Surrogate-model predictions

Q: What does surrogate r²SCAN+rVV10 give for Pnma HfSi(110) on P-62m Pt2Ge(10-10)?
A: The interface separation energy is 3.59 J/m2.

Q: What does surrogate r²SCAN+rVV10 give for P6/mmm YB2(10-11) on P-1 Ca2V2O7(001) (remark: this method failed a lab check: work of separation)?
A: The interface separation energy is 1.57 J/m2.

Task: estimate the surrogate r²SCAN+rVV10 result for I41md NbAs(101) on Fm-3m ThO2(111) (remark: this method failed a lab check: work of separation).
Answer: interface separation energy 1 J/m2

Task: estimate the surrogate r²SCAN+rVV10 result for fcc Cu(100)/cubic YSb(100).
Answer: interface separation energy 1.84 J/m2

Task: estimate the surrogate r²SCAN+rVV10 result for P21212 Pd7Se4(010) on Pm-3m YbHg(110).
Answer: interface separation energy 2.85 J/m2

Q: What does surrogate r²SCAN+rVV10 give for I-42d CuBSe2(101) on R-3c LaAlO3(01-12)?
A: The interface separation energy is 1.34 J/m2.

Q: What does surrogate r²SCAN+rVV10 give for hexagonal Nb$_{2}$AlC(10$\bar{1}$0)/fluorite-type DyH$_{2}$(111)?
A: The interface separation energy is 1.68 J/m2.

Q: What does surrogate r²SCAN+rVV10 give for rock-salt PaN(111)/trigonal SiTe$_{2}$(0001)?
A: The interface separation energy is 2.52 J/m2.

Task: estimate the surrogate r²SCAN+rVV10 result for hexagonal MoC(11$\bar{2}$0)/tetragonal V$_{3}$B$_{2}$(100).
Answer: interface separation energy 5.08 J/m2

Task: estimate the surrogate r²SCAN+rVV10 result for I41/amd YSi2(103) on Pm-3m TbMg(110).
Answer: interface separation energy 1.93 J/m2

Q: What does surrogate r²SCAN+rVV10 give for the interface between Mo(110) and InTaO$_{4}$(010) (wolframite structure) (remark: this method failed a lab check: a work of adhesion's change between two substrates)?
A: The work of interfacial separation per unit area is 2.37 J/m2.

Q: What does surrogate r²SCAN+rVV10 give for rock-salt ThP(100)/cubic C(100) (remark: this method failed a lab check: work of separation)?
A: The interface separation energy is 3.12 J/m2.

Task: estimate the surrogate r²SCAN+rVV10 result for tetragonal NbP(103)/chalcopyrite-type CuPN$_{2}$(101) (remark: this method failed a lab check: work of separation).
Answer: interface separation energy 1.99 J/m2

Task: estimate the surrogate r²SCAN+rVV10 result for anti-ThCr2Si2-type Gd$_{2}$BiO$_{2}$(101)/CrB-type TaB(001).
Answer: interface separation energy 2.21 J/m2

Task: estimate the surrogate r²SCAN+rVV10 result for orthorhombic RuSb$_{2}$(101)/cubic PbTe(100).
Answer: interface separation energy 1.13 J/m2

Q: What does surrogate r²SCAN+rVV10 give for Cmmm Nb5B6(010) on P63mc AlN(11-20) (remark: this method failed a lab check: work of separation)?
A: The interface separation energy is 2.63 J/m2.